Approximate values: calculated results with some random noise added.

With approximate HSE06, the binding energy for E$_{F}$ at midgap (positive = bound) for N on C's site next to a vacancy of Si in 4H-SiC (P63mc) (remark: N_C–v_Si can rearrange into a lower defect; v_Si can rearrange into a lower defect) is about 2.20 eV.
For the vacancy–hafnium complex (VO–HfAl) in rhombohedral AlLaO$_{3}$, the approximate HSE06 trap depth E$_{c}$ − E$_{t}$ (+1/0) is 0.9 eV.
The approximate r²SCAN functional places the binding energy for Cl$_\text{O}$[+1] + Mg$_\text{Ga}$[-1] → (Cl$_\text{O}$-Mg$_\text{Ga}$)[0] (positive = bound) for the magnesium–chlorine complex (MgGa–ClO) in monoclinic Ga$_{2}$O$_{3}$ at 0.5 eV.
Based on approximate HSE06, the trap level E$_{t}$ − E$_{v}$ (+2/+1) for the vacancy–nitrogen complex (VO–NO) in cubic Sc$_{2}$O$_{3}$ (Ia$\bar{3}$) is estimated at 1.71 eV.
Next is the yttrium–aluminum complex (YHf–AlHf) in HfO$_{2}$ (Pca2$_{1}$), where approximate HSE06 puts the binding energy for Al$_\text{Hf}$[-1] + Y$_\text{Hf}$[-1] → (Al$_\text{Hf}$-Y$_\text{Hf}$)[-2] (positive = bound) at -0.18 eV.
Checked the approximate r²SCAN dopant energy at the interface relative to that in bulk InP for substitutional Ge on the Ga or In site at the In$_{0.5}$Ga$_{0.5}$As/InP(001) heterointerface (areal density 0.72 × 10¹⁴ cm⁻²) and got -0.2 eV.
For Ga for Ge in plane 2 (site 3, with 2 Ge and 2 Si as neighbours) at a contact of amorphous Ti0.33(Si,Ge)0.67 on Si0.5Ge0.5, sample 2, approximate HSE06 + spin-orbit coupling gives the ΔSBH for electrons as about 0.15 eV.
The valence band offset (bottom layer relative to the top layer) obtained with approximate r2SCAN+rVV10 with HSE06 band edges for a PtTe$_{2}$/MoSe$_{2}$ heterobilayer (remark: this method failed a lab check: barrier for holes) is about -0.56 eV.
If you need the (0 0 1) in-plane migration barrier (upper bound) for migration of the beryllium interstitial in ZnGaInO$_{4}$ (P2/m, ordered crystalline, doubly positive), approximate r²SCAN gives about 1.55 eV.
For a system consisting of the scandium–fluorine complex (ScZr–FO) in baddeleyite (ZrO$_{2}$), the approximate r²SCAN ΔE relative to the closest pair (lowest found, q = 0, d = 3.61 Å) is about 0.69 eV.
Checked the approximate HSE06 migration barrier in all three dimensions for migration of the boron interstitial in SiO$_{2}$ (P3$_{2}$21, α-quartz, singly negative) (remark: The r2SCAN search in the smaller supercell gave a path whose top lies 0.4 eV above this path's highest saddle in that same cell) and got about 2.42 eV.
